Machine-learning estimates, not calculations

1. A-type La2O3, 1NN complex of substitutional N on the O site with a single Ge atom replacing La: estimated HSE06 (remark: shallow levels aren't counted) E_C − ε(+6/+5) 4.24 eV
2. monoclinic ZrO2, Cu_i defect as a nearest neighbour of a vacancy left by a missing Zr atom: ML-HSE06 (remark: shallow levels aren't counted) depth of the -2/-3 level below the CBM 1.7 eV
3. monoclinic HfO2, vacant Hf site adjacent to substitutional Ba on the Hf site: surrogate HSE06 (remark: shallow levels aren't counted) charge transition level (-2/-4) below the conduction band minimum 3.29 eV
4. α-quartz SiO2, phosphorus at an oxygen site paired with a Sn_Si substitution: ML-estimated HSE06 (remark: shallow levels aren't counted) energy of the +4/+3 transition below the conduction band bottom 7.21 eV
5. beta-Ga2O3, Ba on Ga's site next to Fe on Ga's site: ML-predicted HSE06 (remark: shallow levels aren't counted) 0/-1 thermodynamic level below the CBM 2.65 eV
6. zinc-blende InP, N_P-Sb_In complex: ML-predicted HSE06 (remark: shallow levels aren't counted) energy of the +2/+1 transition below the conduction band bottom 0.82 eV
7. anatase TiO2 (space group I41/amd), first-neighbour pair formed by the W_Ti substitutional defect and the O_i defect: ML-predicted HSE06 (remark: shallow levels aren't counted) E_C − ε(+3/+2) 2.67 eV
8. quartz-type GeO2, single Ge interstitial with the La_Ge substitutional defect as its nearest neighbour: ML-predicted HSE06 (remark: shallow levels aren't counted) CBM-referenced depth of ε(+1/-1) 0.74 eV